Cu₃Ca₃Te₄ [I-43d, No. 220] | ML-PBEsol | shear modulus: 22.8 GPa